Task: estimate the ML-r2SCAN+rVV10 result for LaAsTe(102) surface in Pnma.
Answer: γ_surf 0.82 J m-2

Q: What does an ML model of a learned potential give for amorphous Ge37Sb19As22Te22?
A: The mass per unit volume is 5.38 g/cm³.

Q: What does ML-r2SCAN give for a neutral B vacancy in Pd3AgB in Amm2 (B-rich)?
A: The formation enthalpy is 0.90 eV.

Q: What does ML-HSE06 give for Zn on La's site in LaPS4 in I41/acd (remark: further charges may be stable)?
A: The ε(-/0) − Ev is 0.77 eV.

Task: estimate the ML-r2SCAN+rVV10 result for Tl2CdSiTe4 in I-42m (remark: without LO-TO splitting).
Answer: highest phonon wavenumber at q = 0 (without LO–TO splitting) 338 cm⁻¹

Q: What does ML-r2SCANh give for CaCdTi2O6 in P21/m (remark: without LO-TO splitting)?
A: The highest phonon wavenumber at q = 0 (without LO–TO splitting) is 819 cm⁻¹.

Task: estimate the ML-r2SCAN, quasi-harmonic to first order result for RhHf2N2 in I4/mmm.
Answer: average linear CTE at 300 K (r2SCAN) 6.4 10⁻⁶/K

Task: estimate the ML-r2SCAN+U result for MgFe5Ti(PO4)6 in P1.
Answer: bulk modulus K 110 GPa

Q: What does an ML model of a calculation of effective masses (r2SCAN on HSE06's structure, without spin-orbit coupling) give for Zr7SnO8Se8 in R3?
A: The ⟨mh*⟩ is 1.23 m₀.

Q: What does ML-r2SCAN+rVV10 give for amorphous Ti59Si41 oxynitride with 71% N (remark: a learned potential made the glass)?
A: The density (d) is 3.67 g/cm³.

Q: What does ML-r2SCAN give for SrZrTeO6 in P312?
A: The Tr(κL)/3 of the isotopically pure material at 300 K (BTE, r2SCAN functional) is 5.2 W m-1 K-1.

Task: estimate the ML-r2SCAN+rVV10 with HSE06 band edges result for Ga(010) in contact with ZnF2(110).
Answer: Ec − EF at the interface 1.27 eV